formula	symmetry	case	method	remark	result
Pr2(HSbO3)3·H2O	P21/c	vacancy on the H sublattice (VH)	ML-DFT-HSE06	further charges may be stable; 4f levels left out	E(+1/0) - E_VBM 1.0 eV
V2Ba3Li2O7Cl4	C2/m	-	ML-DFT-HSE06	-	estimated VBM–CBM gap 4.7 eV
HfNi2Ga/InGaP2(001) metal-semiconductor junction	-	-	ML-DFT-r2SCAN	-	γ_int 0.3 J m-2
Nb2S3	P3m1	-	ML-r²SCAN+rVV10	-	ω_p 2.0 eV